According to an ML model of the study of adsorption in HSE06+D4 (starting from r2SCAN+rVV10's structures), a (1$\bar{1}$0)-oriented Ir$_{5}$Co$_{27}$Ga$_{9}$Hf$_{6}$ surface [P$\bar{1}$] has an energy of adsorption of sulfur from D4-corrected HSE06 of -2.91 eV.

According to ML-DFT-r2SCAN, Mo$_{2}$Fe$_{9}$V$_{3}$Al$_{10}$ [P4mm] has a formation energy of -0.21 eV per atom.

At the ML-r2SCAN+U level, the (101) surface of Ra2YbPuO6 [P1] (from the bulk band edges) shows an ionization energy of 3.81 eV.

According to ML-r2SCAN+rVV10, Mg2SnF6 [P-31m] has a bulk modulus B of 77 GPa.

At the ML-r2SCAN+rVV10 with HSE06 band edges level, Ni(111) on MgO(001) (rock salt structure) shows a Schottky barrier Φ$_{n}$ of 3.54 eV.

At the ML-r2SCAN+rVV10 with HSE06 band edges level, a F atom occupying a S lattice site (FS) in Hf$_{2}$TeS$_{6}$ [C2/m] (Δμ at the growth limit of lowest defect ΔH$_{f}$) (remark: further charges may be stable) shows an energy of defect formation with the Fermi level at the gap centre of 0.75 eV.

At the ML-HSE06 + spin-orbit coupling level, InAs0.3125Sb0.6875/Hg0.6875Zn0.3125S0.0625Se0.5625Te0.375 on GaSb(001) (remark: this method failed a lab check) shows an E$_{v}$(InAs$_{0.3125}$Sb$_{0.6875}$) - E$_{v}$(Hg$_{0.6875}$Zn$_{0.3125}$S$_{0.0625}$Se$_{0.5625}$Te$_{0.375}$) of 0.64 eV.

According to ML-DFT-HSE06, Al$_{4}$BeSiB$_{6}$O$_{18}$ [P3] has a predicted energy gap of 8.23 eV.